Surrogate-model predictions

With ML-predicted hybrid DFT (HSE06), we obtain for Be on Ga's site next to interstitial vanadium (V, which isn't a vacancy) in β-Ga2O3 (space group C2/m) a binding energy of the complex for (Be_Ga–vanadiumᵢ)[2+] formed from Be_Ga[1−] + vanadiumᵢ[3+] (positive if bound) of 2.33 eV. With ML-predicted hybrid DFT (HSE06), we obtain for the Cu–In complex (CuZr–InZr) in monoclinic zirconia (space group P2₁/c) a binding energy of the complex for (Cu_Zr–In_Zr)[4−] formed from Cu_Zr[3−] + In_Zr[1−] (positive if bound) of -0.32 eV. With surrogate hybrid DFT (HSE06), we obtain for the Ge–La complex (GeAl–LaAl) in theta-alumina a binding energy of the complex for (Ge_Al–La_Al)[1+] formed from Ge_Al[1+] + La_Al[0] (positive if bound) of 0.18 eV. With ML-estimated hybrid DFT (HSE06), we obtain for the Hf–C complex (Hf_Si–Cᵢ) in low quartz (silica) a binding energy of the complex for (Hf_Si–Cᵢ)[2+] formed from Hf_Si[0] + Cᵢ[2+] (positive if bound) of 0.63 eV.